Calculated results with some random noise added

crystal & space group & case & functional & remark & result \\
\hline
bixbyite In2O3 & Ia-3 & hafnium atom occupying an indium site paired with a V_In vacancy & approximate HSE06 & - & fixed-charge binding energy (q = -2) 1.3 eV \\
HfZrO4 & Pc & 1NN complex of Ti occupying one Hf site with a single La atom replacing Hf, an ordered alloy & approximate HSE06 & the host may rearrange around La_Hf–Ti_Hf(+2); the host may rearrange around La_Hf(+1) & binding energy for La_Hf(+1) + Ti_Hf(+1) → La_Hf–Ti_Hf(+2) 0.47 eV \\
zinc-blende CdTe & F-43m & Cd vacancy & approximate HSE06 & - & 0/-2 charge-state transition energy above the VBM 0.58 eV \\
hexagonal La2O3 & P-3m1 & Si_La-V_La pair & approximate HSE06 & the host may rearrange around Si_La–v_La(-4); Si_La–v_La(-4) may not be converged; Si_La–v_La can rearrange into a lower defect & Fermi-level-dependent binding energy at the conduction band's bottom -0.03 eV \\
zinc-blende ZnSe & F-43m & nearest-neighbor pair of the Se vacancy and Cl replacing a Se atom & approximate HSE06 & the host may rearrange around Cl_Se–v_Se(+1); the host may rearrange around Cl_Se–v_Se(-1) & transition level above valence band (+1/-1) 1.77 eV \\
monoclinic ZrO2 & - & substitutional Ca on the Zr sublattice next to substitutional Cl on the O sublattice & approximate HSE06 & the host may rearrange around Ca_Zr–Cl_O(+1); the host may rearrange around Ca_Zr(0) & binding energy (attraction positive) for Ca_Zr(0) + Cl_O(+1) → Ca_Zr–Cl_O(+1) 0.53 eV \\
monoclinic HfO2 & - & nearest-neighbour configuration of H at an interstitial site and a vacancy left by a missing O atom & approximate HSE06 & the atom fills the vacancy & neutral binding energy 2.93 eV \\
silicon & - & C on the Si sublattice adjacent to Ga at a site normally held by Si & approximate HSE06 & - & binding energy of the neutral pair -0.17 eV \\
bulk hexagonal BN & - & B on N's site next to N on B's site & approximate HSE06 & the host may rearrange around N_B(-1) & binding energy when E_F lies at the conduction band's bottom 8.19 eV \\
corundum (Al2O3) & - & Ti-on-Al substitution in the first coordination shell of a single Zn atom replacing Al & approximate HSE06 & - & transition level above valence band (+2/+1) 0.08 eV \\
4H-SiC & - & F_C substitution & approximate HSE06 & - & 0/-1 charge-state transition energy above the VBM 3.28 eV \\
wurtzite GaN & P63mc & As substituting for N directly beside Fe occupying one Ga site & approximate HSE06 & - & association energy for As_N(0) + Fe_Ga(0) → As_N–Fe_Ga(0) -0.29 eV \\
wurtzite AlN & P63mc & nearest-neighbor pair of O at a N site and C replacing a N atom & approximate HSE06 & - & binding energy (attraction positive) for C_N(0) + O_N(+1) → C_N–O_N(+1) 0.06 eV \\
CaF2 & Fm-3m & complex of a single F interstitial and the F_i defect at nearest-neighbour separation & approximate HSE06 & - & 0/-1 level relative to the VBM 2.05 eV \\
Sc2O3 & Ia-3 & La on Sc moving with a neighbouring V_Sc with charge -3, bixbyite & approximate HSE06 & - & kinetic barrier to long-range diffusion (in all three dimensions) 3.37 eV \\
wurtzite ZnO & P63mc & single S atom replacing O next to N substituting for O & approximate HSE06 & N_O–S_O can rearrange into a lower defect; the host may rearrange around N_O(+3) & association energy for N_O(+3) + S_O(0) → N_O–S_O(+3) 1.06 eV \\
rhombohedral LaAlO3 & - & Si on Al's site next to a vacancy of Al & approximate HSE06 & the host may rearrange around Si_Al–v_Al(+2); the host may rearrange around Si_Al–v_Al(+1) & transition level above valence band (+2/+1) 0.27 eV \\
Y2O3 & Ia-3 & Ni migration by the interstitial mechanism, bixbyite, charge 0 & approximate r2SCAN & - & kinetic barrier to long-range diffusion (in all three dimensions) 1.79 eV \\
monoclinic Ga2O3 & - & Be_Ga-N_O pair & approximate HSE06 & Be_Ga–N_O(+6) has rearranged away from the named sites; the host may rearrange around Be_Ga–N_O(+6); Be_Ga–N_O(+6) may not be converged & binding energy of the +6 complex 2.85 eV \\
zircon-type HfSiO4 & - & N_O substitution beside Al replacing a Si atom & approximate HSE06 & the host may rearrange around Al_Si–N_O(+2) & transition level above valence band (+2/-1) 2.14 eV \\
crystalline InGaZnO4, with Ga and Zn ordered in rows & - & interstitial H next to interstitial O & approximate HSE06 & - & charge-conserving binding energy for H_i(+1) + O_i(+1) → H_i–O_i(+2) -0.29 eV \\
C & Fd-3m & Al replacing a C atom next to a Mg atom occupying a C site & approximate HSE06 & - & fixed-charge binding energy for Al_C(-1) + Mg_C(0) → Al_C–Mg_C(-1) 3.86 eV \\
α-quartz SiO2 & - & nearest-neighbour configuration of Sn on the Si sublattice and substitutional C on the Si site & approximate HSE06 & the host may rearrange around C_Si–Sn_Si(-1) & location of ε(0/-1) above the valence band edge 5.39 eV \\
SrTiO3 & I4/mcm & Hf migration by the interstitial mechanism, tetragonal, charge +4 & approximate HSE06 & - & migration barrier (in all three dimensions) 2.7 eV \\